Estimated by a model fitted to DFT

alpha-quartz SiO2 [P3221], Ca on Si's site next to interstitial Fe by ML-estimated DFT-HSE06 → association energy ((Ca_Si-Feᵢ)⁻ formed from Ca_Si²⁻ + Feᵢ⁺, positive if bound) 3.02 eV
zinc-blende SiGe, (Feᵢ + Hᵢ) complex, an ordered alloy by surrogate DFT-HSE06 → association energy (neutral pair from neutral constituents, positive if bound) 1.27 eV